Estimated by a model fitted to DFT

crystal & symmetry & case & functional & result \\
\hline
wurtzite GaN & P63mc & 1NN complex of Sn on the Ga sublattice with Ti on the Ga sublattice & ML-HSE06 & neutral binding energy 0.05 eV \\
wurtzite BeO & P63mc & Ge on Be's site next to Li on Be's site & surrogate HSE06 & binding energy (positive if they attract) (Fermi level at mid-gap) 1.32 eV \\
tetragonal rutile SnO2 & - & As_O substitutional defect directly beside substitutional Sr on the Sn site & ML-predicted HSE06 & charge-conserving binding energy for As_O(0) + Sr_Sn(-2) → As_O–Sr_Sn(-2) 0.32 eV \\
diamond cubic Si & - & complex of Ag at a Si site and Ge at a Si site & estimated HSE06 & association energy for Ag_Si(-1) + Ge_Si(0) → Ag_Si–Ge_Si(-1) 0.11 eV \\
zinc-blende ZnS & - & complex of As substituting for S and Cl replacing a S atom & ML-predicted HSE06 & equilibrium binding energy at the conduction band's bottom 0.48 eV \\
cuprite Cu2O & - & C-on-Cu substitution adjacent to a single Y atom replacing Cu & ML-HSE06 & defect-pair binding energy for C_Cu(0) + Y_Cu(+1) → C_Cu–Y_Cu(+1) 1.38 eV \\
HfO2 & Pca21 & complex of selenium replacing an oxygen atom and titanium at a hafnium site & ML-HSE06 & binding energy (positive if they attract) (Se_O(+6) + Ti_Hf(0) → Se_O–Ti_Hf(+6)) 1.44 eV \\
monoclinic ZrO2 & - & B on Zr's site next to Mg on Zr's site & ML-HSE06 & binding energy of the complex formed via B_Zr(-1) + Mg_Zr(0) → B_Zr–Mg_Zr(-1) 1.15 eV \\
CuAu-I ordered InGaAs2 & P-4m2 & Mo_Ga-Si_Ga complex, an ordered alloy & surrogate HSE06 & binding energy (Fermi level at mid-gap) -0.2 eV \\
bulk 2H-WSe2 & - & interstitial N beside a Cd atom occupying a W site & surrogate HSE06 & complex binding energy with E_F at mid-gap 1.67 eV \\
zinc-blende GaAs & - & Be on the Ga sublattice adjacent to one Nb atom in place of a host Ga atom & ML-predicted HSE06 & binding energy (positive if they attract) (Fermi level at mid-gap) 0.3 eV \\
θ-Al2O3 & - & interstitial H beside a Ge_Al substitution & ML-estimated HSE06 & Fermi-level-dependent binding energy at mid-gap -0.6 eV \\
β-Ga2O3 & - & B occupying one Ga site adjacent to the Ti-on-Ga substitution & estimated HSE06 & fixed-charge binding energy (q = +2) -0.14 eV \\
β-Si3N4 & - & nearest-neighbour configuration of one Sn atom in place of a host Si atom and Li at a site normally held by Si & estimated HSE06 & binding energy (positive if they attract) (Li_Si(-3) + Sn_Si(0) → Li_Si–Sn_Si(-3)) 0.1 eV \\
wurtzite ZnO & P63mc & Cl at a site normally held by O paired with I on the O sublattice at nearest-neighbour distance & ML-estimated HSE06 & binding energy with the Fermi level at the valence band's top -0.47 eV \\
2H-AlN & - & O on the N site next to an extra, interstitial Cl atom & estimated HSE06 & binding energy associated with O_N(+1) + Cl_i(+1) → O_N–Cl_i(+2) -0.46 eV \\
hafnon, HfSiO4 & - & interstitial H atom with substitutional Na on the Hf site as its nearest neighbour & estimated HSE06 & binding energy of the 0 complex 1.29 eV \\
cubic BN & - & complex of a K interstitial and an extra, interstitial K atom & estimated HSE06 & stabilization energy of the pair in K_i(+1) + K_i(+1) + 2 e⁻ → K_i–K_i(0) 0.16 eV \\
4H-SiC & - & Cl on C's site next to interstitial N & estimated HSE06 & complex binding energy for total charge -2 1.05 eV \\
zinc-blende SiGe & F-43m & F_Ge-Sr_Si pair, an ordered alloy & estimated HSE06 & pair binding energy at total charge -1 2.98 eV \\
alpha-quartz SiO2 & P3221 & Na interstitial paired with one F atom in an interstitial position at nearest-neighbour distance & estimated HSE06 & binding energy of the complex formed via F_i(0) + Na_i(+1) → F_i–Na_i(+1) 0.25 eV \\
bixbyite Y2O3 & - & nearest-neighbor pair of a Cu interstitial and N in place of one O atom & ML-predicted HSE06 & binding energy in the neutral charge state 3.46 eV \\
cubic BAs & F-43m & complex of the V_B defect and an interstitial As atom at nearest-neighbour separation & surrogate HSE06 & neutral binding energy 2.84 eV \\
HfZrO4 & Pc & K on Hf's site next to Mn on Hf's site, an ordered alloy & ML-estimated HSE06 & binding energy (positive if they attract) (K_Hf(+1) + Mn_Hf(0) → K_Hf–Mn_Hf(+1)) 0.84 eV \\